Rough figures, taken from calculations and perturbed at random

With approximate HSE06 hybrid DFT, we obtain for the Sn-vacancy pair (SnGa–VIn) in ZnGaInO4 [#10] (alloy in an ordered configuration) (remark: Sn_Ga–v_In(0) can rearrange into a lower defect; Sn_Ga–v_In can rearrange into a lower defect; the host may rearrange around v_In(0)) a binding energy (positive if they attract) (between neutral defects) of 1.8 eV.

With approximate HSE06 hybrid DFT, we obtain for the F-Si pair (FO–SiY) in cubic Y2O3 [#206] a binding energy (positive if they attract) (F_O(+1) + Si_Y(+2) → F_O–Si_Y(+3)) of -0.58 eV.

Calculations on F on O's site next to Mg on Al's site in θ-Al2O3 [C2/m] with approximate HSE06 hybrid DFT yield a binding energy (positive if they attract) (between neutral defects) of 6.33 eV.

Calculations on N on O's site next to Ta on Hf's site in HfO2 [Pca21] with approximate HSE06 hybrid DFT (remark: some electrons of N_O–Ta_Hf(-3) may be the host's own) yield a binding energy (positive if they attract) (N_O(-1) + Ta_Hf(-2) → N_O–Ta_Hf(-3)) of -0.25 eV.

With approximate HSE06 hybrid DFT, we obtain for Al on Ge's site next to S on Ge's site in diamond-cubic Ge [Fd-3m] a binding energy (positive if they attract) (Al_Ge(-1) + S_Ge(+1) → Al_Ge–S_Ge(0)) of 1.03 eV.

With approximate HSE06 hybrid DFT, we obtain for Cl on C's site next to N on C's site in 4H-SiC [P63mc] a binding energy (positive if they attract) (Cl_C(-1) + N_C(+1) → Cl_C–N_C(0)) of 0.82 eV.

With approximate HSE06 hybrid DFT, we obtain for the P-H pair (P_Si–H_i) in HfSiO4 [#141] a binding energy (positive if they attract) (P_Si(+1) + H_i(+1) → P_Si–H_i(+2)) of -0.39 eV.

Calculations on O on P's site next to Sn on In's site in zinc-blende InP [F-43m] with approximate HSE06 hybrid DFT yield a binding energy (positive if they attract) (Fermi level at the conduction band's bottom) of 1.03 eV.

Calculations on the Mg-Nb pair (MgZr–NbZr) in m-ZrO2 with approximate HSE06 hybrid DFT (remark: the host may rearrange around Mg_Zr–Nb_Zr(+1)) yield a binding energy (positive if they attract) (Mg_Zr(0) + Nb_Zr(+1) → Mg_Zr–Nb_Zr(+1)) of 0.38 eV.

Calculations on an oxygen–silicon divacancy (VO–VSi) in α-quartz SiO2 [#154] with approximate HSE06 hybrid DFT (remark: v_O–v_Si(-4) may not be converged; v_Si(-4) may not be converged) yield a binding energy (positive if they attract) (v_O(0) + v_Si(-4) → v_O–v_Si(-4)) of 0.91 eV.

Calculations on the B-Mg pair (BGa–MgGa) in wurtzite GaN [#186] with approximate HSE06 hybrid DFT yield a binding energy (positive if they attract) (Fermi level at the conduction band's bottom) of 0.27 eV.

Calculations on the Re-H pair (Re_W–H_i) in 2H-WSe2 with approximate HSE06 hybrid DFT (remark: the donor level of Re_W is probably too deep) yield a binding energy (positive if they attract) (between neutral defects) of 0.84 eV.

With approximate HSE06 hybrid DFT, we obtain for the Al-vacancy pair (AlGa–VGa) in beta-Ga2O3 [#12] (remark: the host may rearrange around Al_Ga–v_Ga(-2); Al_Ga–v_Ga can rearrange into a lower defect; the host may rearrange around v_Ga(-2); v_Ga can rearrange into a lower defect) a binding energy (positive if they attract) (Fermi level at mid-gap) of -0.17 eV.

Calculations on Cl on S's site next to Re on Mo's site in 2H-MoS2 [P63/mmc] with approximate HSE06 hybrid DFT (remark: the donor level of Re_Mo is probably too deep) yield a binding energy (positive if they attract) (Cl_S(+1) + Re_Mo(+1) → Cl_S–Re_Mo(+2)) of -0.63 eV.

With approximate HSE06 hybrid DFT, we obtain for the Mg-O pair (MgAl–ON) in 2H-AlN a binding energy (positive if they attract) (Mg_Al(0) + O_N(+1) → Mg_Al–O_N(+1)) of 0.79 eV.

Calculations on the Si-Y pair (SiGe–YGe) in quartz-type GeO2 with approximate HSE06 hybrid DFT (remark: Si_Ge–Y_Ge can rearrange into a lower defect; the host may rearrange around Si_Ge–Y_Ge(+2); Y_Ge can rearrange into a lower defect; the host may rearrange around Y_Ge(+2); a lower state of Y_Ge(+2) may be missing) yield a binding energy (positive if they attract) (Si_Ge(0) + Y_Ge(+2) → Si_Ge–Y_Ge(+2)) of 0.17 eV.